Estimated by a model fitted to DFT

## Cu2CdSiTe4(001) (I-42m) grown on LiH(100) (Fm-3m)
estimated r2SCAN+rVV10 results
work of separation: 0.51 J/m²